Machine-learning estimates (not first-principles results)

With ML-r²SCAN+rVV10, we obtain for S18H16 [P21/c] a DOS effective mass md* of the conduction band of 3.2 m₀.